Estimates, from a fitted model

Columns: ML-estimated shear sound velocity [km/s]; ML-estimated melting point [kelvins]; ML-estimated average volume per atom [Å³ per atom]; ML-estimated thermal conductivity [W/mK]
Mn3Ni3As2Ge: 2.53, 1208, 13.8, 8.2
Zr0.4Ti0.6: 2.57, 1700, 19.9, 17.1
NaTl2I3: 1.11, 636, 38, 0.283
K8Ca12.75Cu5.25P28: 3.14, 1233, 23, 2.00
K2SnAs2: 1.70, 906, 33, 1.27
cubic LuNi0.71Co0.29Sb [No. 216]: 2.52, 1685, 19.9, 2.72
ZrN6: 2.64, 761, 14.2, 4.68
Mn0.015Al0.08Zn0.035Si0.87Te: 1.97, 920, 28, 1.92
Mg2Si2As3P [C2]: 3.00, 1403, 22, 9.1
ZnCrNi2Sb2: 2.52, 1214, 16.8, 13.7
cubic Sr2.99Mg0.01Al0.06Fe1.94Si3O12 [No. 230]: 4.18, 1781, 11.8, 5.4
LuNi0.77Co0.23Sb: 2.55, 1681, 20, 2.58
Ti6Ni6O: 3.07, 1579, 12.9, 5.5
beryllium arsenide: 3.72, 1766, 14.3, 16.2
Ag2In2Te6Ge: 1.52, 916, 31, 0.64
hexagonal Nd2Sr3Cu9As7 [No. 174]: 2.37, 1496, 18.8, 5.8
Hf3Ti3SiC5: 4.25, 2967, 12.4, 27.5
MgTiS3: 3.44, 1374, 18.9, 1.89
Mg2HgSi0.3Te2.7: 1.56, 1034, 31, 0.60
CaSb: 2.40, 1491, 31, 2.09
Cs2GaAs2 [P21/c]: 1.39, 1007, 36, 0.83
ZrNaSb: 2.25, 1568, 25, 5.2
Mg2Si0.44Sn0.55Bi0.0097Te0.0003: 3.56, 1168, 24, 3.75
Rb6BaZn2Sb4: 1.44, 935, 41, 0.54
Ir0.19Pt0.81: 1.91, 1877, 14.9, 45.2
CoH3: 3.95, 726, 5.8, 18.9
Ba0.42Sn2.33Co4Sb9.67: 2.58, 1097, 23, 3.35
Zr3AlCN: 4.39, 2469, 15.2, 15.9
monoclinic CaH4SeO6 [No. 15]: 2.47, 721, 10.9, 1.39
AgRhF4: 1.70, 925, 13.5, 1.71
Mn0.3213Mg0.7497Ag0.02Cd0.009Te: 1.81, 1314, 31, 1.98
Sr2B7Pd12: 2.43, 1512, 13.7, 22.6